ML estimates

crystal, functional, remark, static k value
amorphous Te75Co25 oxide, ML-r2SCAN, a learned potential made the glass, 20
Ti15.3Hf13.3B10.6O35.8N24.9 glass, ML-r2SCAN, a learned potential made the glass, 22
Si19.8B10.1La6.1O64 glass, ML-r2SCAN, a learned potential made the glass, 6.6
Si17Ge16.3O66.7 glass, ML-r2SCAN, a learned potential made the glass, 4.6
amorphous Si73Ga15Al12 oxide, ML-r2SCAN, a learned potential made the glass, 4.7
amorphous Sb71Ga3S26, ML-r2SCAN, a learned potential made the glass, 38
Ga28.5In5.5Ge5.1O61 glass, ML-r2SCAN, a learned potential made the glass, 12
Hf21.9Al16.5O47.4N14.2 glass, ML-r2SCAN, a learned potential made the glass, 17
Hf12.6Si11.9B10.5O64.9 glass, ML-r2SCAN, a learned potential made the glass, 8
Ge23.4B16.9O34.6N25.1 glass, ML-r2SCAN, a learned potential made the glass, 6.9
amorphous Te69Fe19B12 oxide, ML-r2SCAN, a learned potential made the glass, 19
amorphous Si67Al20Ir13 oxide, ML-r2SCAN, a learned potential made the glass, 4.9
Si28.1Al10.4Zr1.6O29.3N30.5 glass, ML-r2SCAN, a learned potential made the glass, 8
Si17.3Lu15.7Al7.3O40.6N19.1 glass, ML-r2SCAN, a learned potential made the glass, 11
Hf24.7Si3.3Te2.7Zr2.7O66.7 glass, ML-r2SCAN, a learned potential made the glass, 17
SnGeSbSe glass (atomic ratio Sn:Ge:Sb:Se = 23:6:7:64), ML-r2SCAN, a learned potential made the glass, 20
amorphous Sn81In12Ga7 oxide, ML-r2SCAN, a learned potential made the glass, 15
Si17.8Zr14.4B1.3O66.4 glass, ML-r2SCAN, a learned potential made the glass, 9
Ti16.8Ge11.3Al3.4La2.7O65.6 glass, ML-r2SCAN, a learned potential made the glass, 16
W18Hf8.6Zn1.1O72.3 glass, ML-r2SCAN, a learned potential made the glass, 11
amorphous La74Ti26 oxynitride with 31% N, ML-r2SCAN, a learned potential made the glass, 27
amorphous Si61Ca21Y18 oxynitride with 51% N, ML-r2SCAN, a learned potential made the glass, 11
amorphous Hf56Nb30Si14 oxide, ML-r2SCAN, a learned potential made the glass, 17
amorphous Y86Zr14 oxynitride with 32% N, ML-r2SCAN, a learned potential made the glass, 21